Within ML-DFT-r2SCAN, LiBaYSe3 (lithium barium yttrium selenide) (Cmcm) is found to have an effective mass of electrons of 0.5 mₑ. Within ML-r2SCAN+rVV10, MnSiP2 (I-42d) is found to have an effective mass of electrons of 0.8 mₑ.